Estimates for ideal, clean interfaces

formula  method  remark  work of separation [J/m²]
Cu(111) on an YVO$_4$(100) substrate  estimated r²SCAN+rVV10  this method failed a lab check: a work of adhesion's change between two substrates  0.74
cubic ThN(100) on cubic CoSi(110)  estimated r²SCAN+rVV10  -  2.34
monoclinic ScAl$_3$N$_4$(010) [wurtzite (11-20)] on tetragonal SrCu$_2$O$_2$(100)  estimated r²SCAN+rVV10  -  2.19
P63mc BeO(11-20) on R-3m ScAlCO(01-12)  estimated r²SCAN+rVV10  -  1.23
Fm-3m NiSi2(110) on P4/nmm BaHfN2(001)  estimated r²SCAN+rVV10  this method failed a lab check: work of separation  0.9
Cmcm CrB(111) on Pm-3m YbPd(111)  estimated r²SCAN+rVV10  -  2.85
Pa-3 CoS2(100) on P-421c Pd4Se(001)  estimated r²SCAN+rVV10  -  1.87
cubic LaSn$_3$(111) on tetragonal HfSiS(001)  estimated r²SCAN+rVV10  -  0.61